orthorhombic Na3Fe2Se4 (sodium iron selenide) (No. 62), vacancy on the Na sublattice (VNa); ML-HSE06 (remark: further charges may be stable); transition level above valence band (+1/0): 0.23 eV
monoclinic Ca2LaAsO6 (No. 7), vacancy on the La sublattice (VLa); ML-HSE06 (remark: further charges may be stable); transition level above valence band (+1/0): 1.12 eV
rhombohedral RbMg8Ge7PO25 (No. 148), Cl on the O site (ClO); ML-r²SCAN with HSE06 band edges (remark: further charges may be stable); transition level above valence band (+1/0): 4.29 eV
orthorhombic MgHf2Te5 (magnesium hafnium telluride) (No. 63), Cl on the Te site (ClTe); ML-r²SCAN with HSE06 band edges (remark: further charges may be stable); transition level above valence band (+1/0): 0.71 eV
K2MgH4 (I4/mmm), Tm on K's site; ML-r²SCAN with HSE06 band edges (remark: further charges may be stable; 4f levels left out); transition level above valence band (+1/0): 3.85 eV
monoclinic LiBa2ReN4 (lithium barium rhenium nitride) (No. 11), Zn on the Li site (ZnLi); ML-r²SCAN with HSE06 band edges (remark: further charges may be stable); transition level above valence band (+1/0): 2.75 eV
GaAs (F-43m), O on As's site; ML-r²SCAN with HSE06 band edges (remark: further charges may be stable); transition level above valence band (+1/0): 0.72 eV
monoclinic MgSi2O2(AsO4)2 (No. 14), native O interstitial (O_i); ML-r²SCAN with HSE06 band edges (remark: further charges may be stable); transition level above valence band (+1/0): 1.58 eV
GaP (P63mc), Se on P's site; ML-DD-RSH-CAM (remark: further charges may be stable); transition level above valence band (+1/0): 2.28 eV
orthorhombic Pr6Hf3GeO17 (No. 28), vacancy on the O sublattice (VO); ML-r²SCAN with HSE06 band edges (remark: further charges may be stable; 4f levels left out); transition level above valence band (+1/0): 4.17 eV
orthorhombic K2ZrO3 (potassium zirconium oxide) (No. 62), native Zr interstitial (Zr_i); ML-r²SCAN with HSE06 band edges (remark: further charges may be stable); transition level above valence band (+1/0): 4.67 eV
monoclinic Ca2PtSnO6 (calcium platinum tin oxide) (No. 14), vanadium on the Sn site; ML-r²SCAN with HSE06 band edges (remark: further charges may be stable); transition level above valence band (+1/0): 1.20 eV
cubic U3Ni3Sb4 (uranium nickel antimonide) (No. 220), Te on the Sb site (TeSb); ML-HSE06 (remark: further charges may be stable); transition level above valence band (+1/0): 0.62 eV
tetragonal Mg2SnSiP4 (No. 82), S on the Sn site (SSn); ML-r²SCAN with HSE06 band edges (remark: further charges may be stable); transition level above valence band (+1/0): 1.00 eV
GaHF4 (P-1), Ga vacancy; ML-r²SCAN with HSE06 band edges (remark: further charges may be stable); transition level above valence band (+1/0): 2.22 eV
Y3GaS6 (Cmc21), Zr on Y's site; ML-r²SCAN with HSE06 band edges (remark: further charges may be stable); transition level above valence band (+1/0): 2.50 eV
cubic SrO (strontium oxide) (No. 225), N on the O site (NO); ML-r²SCAN with HSE06 band edges (remark: further charges may be stable); transition level above valence band (+1/0): 1.13 eV
hexagonal MgSe (magnesium selenide) (No. 186), H on the Se site (HSe); ML-r²SCAN+rVV10 with HSE06 band edges (remark: further charges may be stable); transition level above valence band (+1/0): 2.21 eV
trigonal RbTlMo2O8 (rubidium thallium molybdenum oxide) (No. 164), Ni on the Tl site (NiTl); ML-DD-RSH-CAM (remark: further charges may be stable); transition level above valence band (+1/0): 1.77 eV
Cd3SeS2 (Fdd2), In on Cd's site; ML-HSE06 (remark: further charges may be stable); transition level above valence band (+1/0): 1.87 eV
Zr3TeO8 (P1), O vacancy; ML-r²SCAN with HSE06 band edges (remark: further charges may be stable); transition level above valence band (+1/0): 2.46 eV
tetragonal CuGa2AsS2 (No. 119), Mg on the Cu site (MgCu); ML-HSE06 (remark: further charges may be stable); transition level above valence band (+1/0): 1.13 eV
tetragonal SnGeO4 (No. 109), H interstitial (H_i); ML-DD-RSH-CAM (remark: further charges may be stable); transition level above valence band (+1/0): 4.31 eV
tetragonal Li2CaGeO4 (No. 121), Cl on the O site (ClO); ML-HSE06 (remark: further charges may be stable); transition level above valence band (+1/0): 4.74 eV
Cu3Ga4PS6 (R3), Ga on Cu's site; ML-r²SCAN+rVV10 with HSE06 band edges (remark: further charges may be stable); transition level above valence band (+1/0): 1.34 eV
Ag2CdSnTeO3 (Cm), Sn vacancy; ML-r²SCAN+rVV10 with HSE06 band edges (remark: further charges may be stable); transition level above valence band (+1/0): 0.31 eV
La2NiTiO6 (R-3), interstitial H; ML-DD-RSH-CAM (remark: further charges may be stable); transition level above valence band (+1/0): 3.93 eV
monoclinic Ba2Hg3F10 (barium mercury fluoride) (No. 12), vacancy on the F sublattice (VF); ML-HSE06 (remark: further charges may be stable); transition level above valence band (+1/0): 3.15 eV
tetragonal Zn3SiO5 (No. 129), Ni on the Zn site (NiZn); ML-HSE06 (remark: further charges may be stable); transition level above valence band (+1/0): 0.81 eV
monoclinic Tl4TeSe (No. 11), vacancy on the Se sublattice (VSe); ML-DD-RSH-CAM (remark: further charges may be stable); transition level above valence band (+1/0): 0.46 eV
RuMo2Se4 (P-1), interstitial Li; ML-HSE06 (remark: further charges may be stable); transition level above valence band (+1/0): 0.91 eV
LaMoN3 (P21/m), Mo on La's site; ML-r²SCAN with HSE06 band edges (remark: further charges may be stable); transition level above valence band (+1/0): 1.88 eV